Predictions of a model fitted to DFT

Calculations on monoclinic H12 N13 O6 in P2$_{1}$ with ML-r2SCAN+rVV10 shifted to the HSE06 gap yield a constringence of 20.5.
Calculations on Ir8H23S2N3V in Cc with ML-r2SCAN+rVV10 shifted to the HSE06 gap yield a constringence of 10.1.
Calculations on monoclinic H8 N3 O4 P1 Pt1 Te1 in C2/c with ML-r2SCAN+rVV10 shifted to the HSE06 gap yield a constringence of 22.0.
Calculations on YCu2F7 in R-3m with ML-r2SCAN shifted to the HSE06 gap yield a constringence of 52.7.
With ML-r2SCAN shifted to the HSE06 gap, we obtain for monoclinic Ge2 La1 Na1 O6 in C2/c a constringence of 46.2.
With ML-r2SCAN+U shifted to the HSE06 gap, we obtain for CsCoHP3O10 in P21 a constringence of 12.3.
Calculations on rhombohedral Ba2 O8 P2 Sr1 in R3m with ML-r2SCAN shifted to the HSE06 gap yield a constringence of 68.
Calculations on monoclinic C$_{9}$H$_{16}$O$_{5}$Mo in P2$_{1}$ with ML-r2SCAN+rVV10 shifted to the HSE06 gap yield a constringence of 28.2.
Calculations on Mg(BH4)2 in P42nm with ML-r2SCAN shifted to the HSE06 gap yield a constringence of 48.0.
With ML-r2SCAN+U shifted to the HSE06 gap, we obtain for Ca3NiMnO6 in P-1 a constringence of 19.8.
Calculations on monoclinic Ag2 Fr1 Nb1 S4 in C2 with ML-r2SCAN+rVV10 shifted to the HSE06 gap yield a constringence of 8.6.
With ML-r2SCAN shifted to the HSE06 gap, we obtain for tetragonal Ag1 Bi1 Mo1 O8 W1 in I$\bar{4}$ a constringence of 19.3.
Calculations on monoclinic C$_{14}$H$_{16}$P$_{2}$S$_{2}$ in P2$_{1}$/c with ML-r2SCAN+rVV10 shifted to the HSE06 gap yield a constringence of 18.1.
With ML-r2SCAN shifted to the HSE06 gap, we obtain for monoclinic Ge1 O5 Te1 in Cc a constringence of 27.9.
With ML-r2SCAN+rVV10 shifted to the HSE06 gap, we obtain for trigonal Cl6 In1 Pb1 Tl1 in P312 a constringence of 23.0.
With ML-r2SCAN+rVV10 shifted to the HSE06 gap, we obtain for C15H13ClAs2S in P-1 a constringence of 15.4.
With ML-r2SCAN shifted to the HSE06 gap, we obtain for cubic Ge1 O6 Sr2 Ti1 in Fm$\bar{3}$m a constringence of 30.0.
Calculations on monoclinic radium dibromide (RaBr$_{2}$) in C2/m with ML-r2SCAN+rVV10 shifted to the HSE06 gap yield a constringence of 35.1.
Calculations on orthorhombic B2 F8 Mn3 O8 in Ima2 with ML-r2SCAN+rVV10 shifted to the HSE06 gap yield a constringence of 8.4.
Calculations on Tl2CdBr2F2 in P-1 with ML-r2SCAN+rVV10 shifted to the HSE06 gap yield a constringence of 18.4.
With ML-r2SCAN shifted to the HSE06 gap, we obtain for hexagonal Mg1 O9 P3 Rb1 in P$\bar{6}$c2 a constringence of 86.
With ML-r2SCAN shifted to the HSE06 gap, we obtain for Ba2LaCu2GaO7 in Ima2 a constringence of 7.9.
Calculations on tetragonal As2 Bi1 In1 O8 in I$\bar{4}$m2 with ML-r2SCAN shifted to the HSE06 gap yield a constringence of 29.1.
With ML-r2SCAN+rVV10 shifted to the HSE06 gap, we obtain for NaSrYCl6 in P-31c a constringence of 42.8.